Estimates only: a machine-learned model predicted what each named method would give, and no value below is a calculation or measurement. Some random noise has been added.

The ML-estimated HSE06 prediction for the binding energy (neutral pair from neutral constituents, isolated defects minus complex) of F on As's site next to interstitial Ag in zinc-blende AlAs (F-43m) is about 1.7 eV.
System: a pair made of molybdenum at an interstitial site and a lithium substitutional on zinc in zinc-blende ZnS; functional: ML-estimated HSE06; binding energy for neutral pair from neutral constituents (positive if bound): about 3.74 eV.
When a complex of a Zn interstitial defect and an Au interstitial defect in antiferrodistortive strontium titanium trioxide is treated with ML-estimated HSE06, the association energy for neutral defects (isolated defects minus complex) is 2.1 eV.
At the ML-estimated HSE06 level, the binding energy (positive if they attract) (between neutral defects) for a defect pair of an interstitial zinc atom and substitutional oxygen on the fluorine site in fluorite calcium difluoride is about 6.0 eV.
For the Eb (positive if bound) for neutral defects for a nearest-neighbor H_i–In_Ge pair in α-quartz germania (P3_121, No. 152), the ML-estimated HSE06 value is 4.9 eV.
The ML-estimated HSE06 result for the binding energy Eb for neutral pair from neutral constituents (> 0 is attractive) of a vacancy of Al next to Zr on La's site in rhombohedral LaAlO3 (R-3c) is about 4.8 eV.
Within the ML-estimated HSE06 approximation, the complex binding energy (neutral defects, energy cost of separating the pair) for a complex of a Se-on-O substitution and a Mg-on-La substitution in rhombohedral LaAlO3 takes the value about 2.25 eV.
[ML-estimated HSE06] The binding energy (positive if they attract) (between neutral defects) for the Si-C pair (Si(As)–C(As)) in cubic boron arsenide is 0.58 eV.
We report the ML-estimated HSE06 complex binding energy (neutral defects, positive means attraction) for interstitial Ag next to interstitial Pt in zinc-blende CdTe (F-43m) as 1.0 eV.
The ML-estimated HSE06 data give the pairing energy (positive = bound) for neutral pair from neutral constituents for the complex formed by a Bi dopant on an O site and an O self-interstitial in beta-Ga2O3 as 2.63 eV.
Method: ML-estimated HSE06; property: E_b (neutral pair from neutral constituents, energy cost of separating the pair); structure: a Cr_Ti-W_i pair in anatase TiO2; value: about 3.4 eV.
We consider the bismuth-cadmium pair (Bi_O–Cd_Ga) in beta-Ga₂O₃ (C2/m), for which the ML-estimated HSE06 binding energy (positive if they attract) (between neutral defects) is 1.62 eV.
Modelling the nickel–copper complex (Ni_{i}–Cu_{W}) in tungstenite (WS2) (P63/mmc) with ML-estimated HSE06, one finds that the binding energy (positive if they attract) (between neutral defects) is 1.7 eV.
If ML-estimated HSE06 is used for F substituting for O neighboring Au substituting for Al in alpha-Al₂O₃, the resulting binding energy (positive if they attract) (between neutral defects) is about 6.1 eV.
Note that the ML-estimated HSE06 pair dissociation energy (energy needed to split the neutral pair into isolated neutral defects) for fluorine on the S sublattice directly beside substitutional tin on the Mo site in MoS2 monolayer is 1.92 eV.
For Ga on Si's site next to S on C's site in 4H-SiC (P63mc), the ML-estimated HSE06 binding energy (positive if they attract) (between neutral defects) is 3.83 eV.
Turning to a complex of Cu substituting for Sn and Br substituting for O in cassiterite (SnO2), the ML-estimated HSE06 complex binding energy (neutral pair from neutral constituents, positive if bound) amounts to 3.6 eV.
For reference, the ML-estimated HSE06 binding energy (positive if they attract) (between neutral defects) for a defect pair of O-site P and interstitial Ni in tetragonal SrTiO$_{3}$ is about 3.7 eV.
